{"formula": "antimony-tellurium-selenium glass (52 at.% Sb, 12 at.% Te and 36 at.% Se)", "xc": "ML-r2SCAN+rVV10", "remark": "a learned potential made the glass", "formation energy E_f [eV atom⁻¹]": -0.1}
{"formula": "amorphous In53Hf29Si18 oxide", "xc": "ML-r2SCAN+rVV10", "remark": "a learned potential made the glass", "Young's modulus [GPa]": 107}
{"formula": "Sr2CaNCl3", "sg": "P4/mmm", "xc": "ML-r2SCAN+rVV10", "CBM effective mass [m_0]": 0.5}
{"formula": "Ti3S2IrAl3", "sg": "P-62m", "xc": "ML-r2SCAN meta-GGA", "plasma energy [eV]": 2.5}
{"formula": "Ca2SnO4", "sg": "Pnma", "case": "O on Sn's site", "xc": "ML-HSE06 hybrid DFT", "remark": "further charges may be stable", "(0/-) acceptor level above the valence band [eV]": 2.6}
{"formula": "Ti8ScLa7S16N8", "sg": "P212121", "xc": "ML-r2SCAN+rVV10", "predicted band gap [eV]": 1.1}
{"formula": "Mg-Ir-Zn compound Mg2IrZn2", "sg": "C2/c", "xc": "ML-r2SCAN meta-GGA", "plasma energy [eV]": 4.0}
{"formula": "InZr2N3", "sg": "P63mc", "case": "(10-10) surface", "xc": "ML-r2SCAN meta-GGA", "E_surf [J m-2]": 1.3}